| formula | space group | system | theory | E_f [eV] |
|---|---|---|---|---|
| CdScAsS | R3m | neutral Cd vacancy, Cd-rich | ML-r2SCAN meta-GGA | 1.52 |
| tetragonal Sc₃Cu₂Ga | P4/mmm | neutral vacant copper site (Vac_Cu), Cu-rich | ML-r2SCAN meta-GGA | 1.05 |
| monoclinic Fe₅O₈ | Pm | neutral vacant oxygen site (Vac_O), O-rich | ML-r2SCAN meta-GGA | 1.88 |
| cubic W₃Zn₃As | Fd3̄m | neutral vacant zinc site (Vac_Zn), Zn-rich | ML-r2SCAN meta-GGA | 0.43 |
| cubic ScAu₂Y | Fm3̄m | neutral vacant yttrium site (Vac_Y), Y-rich | ML-r2SCAN meta-GGA | 2.34 |
| rhombohedral Mn₅Ga₄Fe₅SiGe | R3m | neutral vacant gallium site (Vac_Ga), Ga-rich | ML-r2SCAN meta-GGA | 1.45 |
| monoclinic Cu₅TaO₆ | C2/c | neutral vacant oxygen site (Vac_O), O-rich | ML-r2SCAN+U | 3.54 |
| orthorhombic BaNiSnSe₂S₂ | P2₁2₁2₁ | neutral vacant nickel site (Vac_Ni), Ni-rich | ML-r2SCAN meta-GGA | 1.59 |
| monoclinic Mn₂SnO₃ | Cc | neutral vacant oxygen site (Vac_O), O-rich | ML-r2SCAN meta-GGA | 3.81 |
| tetragonal YZr₄N₄ | I4/m | neutral vacant nitrogen site (Vac_N), N-rich | ML-r2SCAN meta-GGA | 4.04 |
| monoclinic NaTaS₃ | C2/c | neutral vacant sulfur site (Vac_S), S-rich | ML-r2SCAN+rVV10 | 2.91 |
| tetragonal AgInSiS₄ | I4̄ | neutral vacant silver site (Vac_Ag), Ag-rich | ML-r2SCAN meta-GGA | 1.52 |
| tetragonal HfPdPtCu | I4̄m2 | neutral vacant palladium site (Vac_Pd), Pd-rich | ML-r2SCAN meta-GGA | 2.20 |
| tetragonal Ba₂IrO₄ | I4/mmm | neutral vacant oxygen site (Vac_O), O-rich | ML-r2SCAN meta-GGA | 3.14 |
| orthorhombic ScGeBiS₅ | Amm2 | neutral vacant sulfur site (Vac_S), S-rich | ML-r2SCANh | 1.26 |
| Pd2ZnAl2 | F-43m | neutral Al vacancy, Al-rich | ML-r2SCAN meta-GGA | 1.49 |